Surrogate-model predictions

| Crystal | Theory | Remark | Work of separation [J/m²] |
|---|---|---|---|
| LaSb(100) [Fm-3m] grown on In2O3(100) [Ia-3] | ML-r2SCAN+rVV10 | this method failed a lab check: work of separation | 2.08 |
| Pb(111) on B-ended MoB2(0001) (rhombohedral MoB2 structure) | ML-r2SCAN+rVV10 | this method has passed no lab check, and failed one on pairs that react | 1.52 |
| Sn(101) [I4_1/amd] grown on Nd2O3(0001) [P-3m1] | ML-r2SCAN+rVV10 | this method failed a lab check: work of separation | 0.59 |
| Ni3P(110) [I-4] grown on Cr(100) [Im-3m] | ML-r2SCAN+rVV10 | - | 3.82 |
| YbHg(100) [Pm-3m] grown on Ti3O(10-11) [P-31c] | ML-r2SCAN+rVV10 | - | 2.68 |
| SrHg(111) [Pm-3m] grown on BaSnO3(100) [Pm-3m] | ML-r2SCAN+rVV10 | this method failed a lab check: work of separation | 2.39 |
| TiC(100) [Fm-3m] grown on HfH2(112) [I4/mmm] | ML-r2SCAN+rVV10 | - | 2.53 |
| Sr(0001) [P6_3/mmc] grown on Tb(10-10) [P6_3/mmc] | ML-r2SCAN+rVV10 | - | 1.16 |
| Pt(111) [Fm-3m] grown on Cu2CdSnTe4(101) [I-42m] | ML-r2SCAN+rVV10 | this method failed a lab check: work of separation | 2.31 |
| NiAl(110) [Pm-3m] grown on KPrTe2(0001) [R-3m] | ML-r2SCAN+rVV10 | this method failed a lab check: work of separation | 0.4 |
| V2AlC(0001) [P6_3/mmc] grown on Rb2S3(110) [Cmc2_1] | ML-r2SCAN+rVV10 | this method failed a lab check: work of separation | 1.89 |
| Cu(111) on ZnAl2O4(001) (spinel structure) | ML-r2SCAN+rVV10 | this method failed a lab check: a work of adhesion's change between two substrates | 0.93 |
| Mo2C(010) [Pbcn] grown on HfW2(111) [Fd-3m] | ML-r2SCAN+rVV10 | - | 5.52 |
| Zr5Si3(0001) [P6_3/mcm] grown on Ti2GaN(0001) [P6_3/mmc] | ML-r2SCAN+rVV10 | - | 4.25 |
| LiZnN(110) [F-43m] grown on Nd2O2Se(0001) [P-3m1] | ML-r2SCAN+rVV10 | - | 1.28 |
| V2MoO8(010) [Cmm2] grown on GaP(110) [F-43m] | ML-r2SCAN+rVV10 | - | 1.31 |
| SrGa4O7(001) [C2/c] grown on Rb2O(110) [Fm-3m] | ML-r2SCAN+rVV10 | - | 1.01 |
| Au(110) [Fm-3m] grown on TiSi2(001) [Cmcm] | ML-r2SCAN+rVV10 | - | 2.52 |
| BP(110) [F-43m] grown on CaZrO3(100) [Pnma] | ML-r2SCAN+rVV10 | - | 1.78 |
| CoSi2(111) [Fm-3m] grown on MoSe2(0001) [P6_3/mmc] | ML-r2SCAN+rVV10 | this method failed a lab check: work of separation | 0.46 |
| Ru(10-10) [P6_3/mmc] grown on V(100) [Im-3m] | ML-r2SCAN+rVV10 | - | 5.69 |
| Ti2GaC(0001) [P6_3/mmc] grown on BeO(0001)B [P6_3mc] | ML-r2SCAN+rVV10 | this method failed a lab check: work of separation | 2.96 |
| FeP2(010) [Pnnm] grown on NaBiO3(0001) [R-3] | ML-r2SCAN+rVV10 | - | 0.28 |
| film of Rh(001) on CaSnO3(001) | ML-r2SCAN+rVV10 | this method failed a lab check: a work of adhesion's change between two substrates | 2.29 |
| FeNi3(111) [Pm-3m] grown on AgCoO2(0001) [P6_3/mmc] | ML-r2SCAN+rVV10 | this method failed a lab check: work of separation | 2.45 |
| Mo(100) [Im-3m] grown on Nb5Si3(100) [I4/mcm] | ML-r2SCAN+rVV10 | - | 4.6 |
| Ti5Si3(0001) [P6_3/mcm] grown on AlP(111)A [F-43m] | ML-r2SCAN+rVV10 | this method failed a lab check: work of separation | 2.68 |
| TiRu(110) [Pm-3m] grown on LaCuO3(01-12) [R-3c] | ML-r2SCAN+rVV10 | - | 6.56 |
| Co2FeAl(100) [Fm-3m] grown on Co(110) [Fm-3m] | ML-r2SCAN+rVV10 | - | 3.98 |
| Au(110) [Fm-3m] grown on K2Te(110) [Fm-3m] | ML-r2SCAN+rVV10 | this method failed a lab check: work of separation | 1.04 |
| W5Si3(110) [I4/mcm] grown on Hf5Si3(10-10) [P6_3/mcm] | ML-r2SCAN+rVV10 | - | 4.26 |
| Fm-3m Li2Te(110) on R3m BaTiO3(11-20) | ML-r2SCAN+rVV10 | - | 0.82 |